YScO2(O2) [Cm], temperature: 300 | ML-DFT (r2SCAN) | lattice contribution to the thermal conductivity at 300 K (directional average, single isotope per element, r2SCAN + BTE): 12.4 W/m·K
C4H8Cl2CoO2 [C2/c], temperature: 300 K | ML-r²SCAN+rVV10 | isotopically pure lattice thermal conductivity: 1.68 W/m·K
CdCaTe2 [I-42d], at 300 K | ML-r²SCAN+rVV10 | isotopically pure lattice thermal conductivity: 1.11 W/m·K
Ag2MnSiSe2S2 [C2] | ML-DFT (r2SCAN) | lattice contribution to the thermal conductivity at 300 K (directional average, single isotope per element, r2SCAN + BTE): 0.52 W/m·K
KHSeO4 [P21/c], at 300 K | ML-DFT (r2SCAN) | isotopically pure lattice thermal conductivity: 0.80 W/m·K
Rb2BeSnTe4 [Fddd] | ML-r²SCAN+rVV10 | lattice contribution to the thermal conductivity at 300 K (directional average, single isotope per element, r2SCAN + BTE): 0.47 W/m·K
CaLa2O4 [Pnma], temperature: 300 K | ML-r²SCAN+U | isotopically pure lattice thermal conductivity: 1.76 W/m·K
quadruple perovskite GdCu3Fe4O12, temperature: 300 K | ML-r²SCAN+U | isotopically pure lattice thermal conductivity: 5.9 W/m·K
KAlSb3P [P21/m] | ML-DFT (r2SCAN) | lattice contribution to the thermal conductivity at 300 K (directional average, single isotope per element, r2SCAN + BTE): 2.31 W/m·K
GeSeS [C2], temperature: 300 K | ML-r²SCAN+rVV10 | isotopically pure lattice thermal conductivity: 4.0 W/m·K
LiMg8Al4Ag3S16 [Cmmm], temperature: 300 K | ML-DFT (r2SCAN) | isotopically pure lattice thermal conductivity: 1.60 W/m·K
Ag2GaBS4 [Pmn21] | ML-DFT (r2SCAN) | lattice contribution to the thermal conductivity at 300 K (directional average, single isotope per element, r2SCAN + BTE): 1.13 W/m·K
Sn2TcO6 [Pbcn], at 300 K | ML-DFT (r2SCAN) | isotopically pure lattice thermal conductivity: 19.7 W/m·K
Ca2NBr [R-3m], temperature: 300 K | ML-DFT (r2SCAN) | isotopically pure lattice thermal conductivity: 5.7 W/m·K
GdIn3Bi2Sb2O16 [P1] | ML-DFT (r2SCAN) | lattice contribution to the thermal conductivity at 300 K (directional average, single isotope per element, r2SCAN + BTE): 5.2 W/m·K
CsGa3 [I-4m2], temperature: 300 K | ML-DFT (r2SCAN) | isotopically pure lattice thermal conductivity: 1.52 W/m·K